Estimates, from a fitted model

For each compound: ML-estimated mean atomic volume [Å³/atom]; ML-estimated melting point [K]; ML-estimated total thermal conductivity [W/(m K)]; ML-estimated enthalpy of formation from the elements [eV per atom]; ML-estimated bulk modulus B [GPa]
Sr₁₀Co₅Bi₁₀O₂₉: 15.62 1400 1.37 -2.0 74
BaNi: 28.6 1000 3.31 -0.05 29.2
NdInTe2 [Amm2]: 31.5 1300 0.72 -1.2 39.6
BaLi₂S₂: 21.4 1600 2.47 -1.9 44.4
YFe3B4O12: 9.82 1500 6.4 -2.5 177
KH4C6Cl3O3: 14.01 460 1.52 -0.60 11.3
RbAs₃Be₂O₁₀: 13.65 1200 2.68 -2.0 54
LiCdCO₃F: 11.69 1200 2.11 -2.0 71